## orthorhombic TiZnSi (Pnma), (111) slab
ML-r²SCAN results
work function Φ: 4.36 eV

## hexagonal Ba2TeS (P63/mmc), at 300 K
ML-r²SCAN+rVV10 results
lattice contribution to thermal conductivity in the isotopically pure limit: 2.83 W/m·K

## cubic MgGa2O4 (Fd-3m)
ML-r²SCAN results
ΔE_f: -2.38 eV/atom

## NiSb/4H-SiC(0001) metal-semiconductor junction
ML-r²SCAN results
interface energy per unit area: 1.57 J m-2